Approximate values from a learned model for known or invented materials (not simulated directly).

ML-r2SCAN predicts that amorphous Ni69Ba18P13 (remark: a learned potential made the glass) has a density of 6.79 g/cm³. ML-r²SCAN+rVV10 with HSE06 band edges predicts that monolayer PdSe2 on NiSi2(111) (remark: this method failed a lab check) has an electron barrier of 0.98 eV. ML-r²SCAN+rVV10 gives Ba3P4 in Fdd2, #43 (remark: without LO-TO splitting) a highest zone-center phonon frequency of 405 cm⁻¹. ML-r²SCAN+rVV10 with HSE06 band edges gives Ag(110) on a Cu2CdSnTe4(001) substrate (remark: this method failed a lab check) an electron barrier of 0.11 eV. ML-r2SCAN gives K3Mg2P9Pb6S4O50 in R-3c a hole mass of 8.3 m_e. ML-r²SCAN+rVV10 with HSE06 band edges gives ML MoSSe (S side down) contacted by Mg(0001) (remark: this method failed a lab check) an electron barrier of 0.30 eV. an ML model of a dielectric-dependent hybrid + spin-orbit coupling gives the junction between Ba0.5Ca0.5ZrO3 and Sr0.5Pb0.5ZrO3 grown on La0.5Bi0.5In0.5Y0.5O3(001) (remark: this method failed a lab check) an electron barrier from the first layer into the second of 0.01 eV. ML-r2SCAN predicts that MgCdSi2Sb4 in I-4, #82 has an electronic permittivity of 12.5. ML-r2SCAN gives the (001) surface of Ca2SrSc2O6 in I4/mmm an ionization potential of 4.68 eV. ML-r²SCAN+rVV10 gives InO(CH4N2)(CH4PO3N2)(CH5PO3N2)2(OH)2 in P1, #1 a formation energy of -0.95 eV per atom. ML-r2SCAN predicts that Cs2C4O9 in P63/m, #176 has an electronic permittivity by r2SCAN of 2.32. an ML model of a dielectric-dependent hybrid + spin-orbit coupling predicts that the junction between β-AlGaO3 and β-Al0.75In0.5Ga0.75O3 grown on β-Ga2O3(010) (remark: this method failed a lab check) has a hole barrier from the first layer into the second of -0.05 eV.